# Values estimated by a neural network for possibly hypothetical materials (not calculations)

With ML-r²SCAN, we obtain for monoclinic AgPt2Rb (C2/c) a crystal density of 10.3 g/cm3.
With ML-r²SCAN, we obtain for tetragonal C11Hf6Ta4Zr (P4/mmm) a C33 of 557 GPa.